Rough figures, taken from calculations and perturbed at random.

Approximate r2SCAN+rVV10 with HSE06 band edges CBO (top layer − the bottom layer) for BiOCl on ScOBr: -1.3 eV.
As for a complex of a N vacancy and an O-for-N substitution in h-BN (P6₃/mmc, No. 194) (remark: O_N–v_N(+1) has rearranged away from the named sites; O_N–v_N can rearrange into a lower defect), the binding energy for neutral pair from neutral constituents (energy cost of separating the pair) with approximate hybrid DFT (HSE06) comes out at about -0.47 eV.
For the (0/−) CTL below the CBM of Ga on Si's site next to interstitial C in 4H-SiC (P63mc), approximate hybrid DFT (HSE06) yields about 1.59 eV.
The approximate r2SCAN+rVV10 with HSE06 band edges value of the CBO (film − the substrate) for P42/mnm SnO2(110) on Pnma Sn2S3(001) is -0.86 eV.
We report the approximate hybrid DFT (HSE06) (−/3−) CTL above the VBM for a complex of a P-for-Si substitution and a Hf-for-Si substitution in beta-Si₃N₄ as 4.4 eV.
The electron barrier height shift that approximate r2SCAN (VASP, relaxed) assigns to Ga for Si in plane 2 (site 1, with 4 Si as neighbours) at a contact of amorphous Ti0.50Si0.50 on Si, sample 1 is about 0.16 eV.
The approximate PBE0 (2+/0) CTL above the VBM for O on N's site next to interstitial H in β-Si3N4 (P63/m) (remark: the host may rearrange around O_N–H_i(0)) is about 1.85 eV.
The table lists the approximate r2SCAN+rVV10 with HSE06 band edges Schottky barrier Φp for 1L-GaTe on a Sb (0001) electrode (remark: this method failed a lab check: a barrier's change between two contacts, against spectra) as about 1.8 eV.
Property: VBO (first layer − the second layer); system: an AlN/In₀.₁₈₇₅Al₀.₅Ga₀.₃₁₂₅N heterostructure on GaN(0001) (remark: this method failed a lab check: barrier for holes); approximate HSE06+SOC value: about -0.42 eV.
The approximate hybrid DFT (HSE06) functional places the impurity segregation energy (interface minus bulk Si₀.₇₅Ge₀.₂₅) for interstitial copper at the interface of silicon grown on (001)-oriented Si₀.₇₅Ge₀.₂₅ (impurity sheet density 1.66×10¹⁴ cm⁻²) (remark: the alloy is an ordered stand-in) at -0.02 eV.
The approximate DFT (r2SCAN) prediction for the binding energy for C_Si⁰ + Oᵢ⁰ → (C_Si–Oᵢ)⁰ (energy cost of separating the pair) of C on Si's site next to interstitial O in α-quartz SiO2 (P3221) is about 1.0 eV.
In the case of La on Zr's site next to P on Si's site in ZrSiO4 (I41/amd), the metastable (−/2−) CTL above the VBM from approximate DFT (r2SCAN) is about 4.8 eV.
For a system consisting of diffusion of Ru-site In via Ru vacancies in hcp Ru (P6₃/mmc, No. 194), the approximate DFT (r2SCAN) energy required to form a vacancy is about 3.13 eV.
The approximate DFT (r2SCAN) prediction for the interfacial segregation energy (Si bulk reference) of Si₀.₇₅Ge₀.₂₅ on (110) Si with S substitution for either Ge or Si at the interface (impurity sheet density 1.19×10¹⁴ cm⁻²) (remark: the alloy is an ordered stand-in) is -0.1 eV.
System: the CdZnTe₂ (001)–HfMo₂ interface (remark: this method failed its lab check); functional: approximate r2SCAN with HSE06 band edges; Schottky barrier Φn: about 0.87 eV.
Turning to the interface of GaAs grown on (110) germanium, the approximate hybrid DFT (HSE06) VBO (GaAs − Ge) amounts to about -0.6 eV.
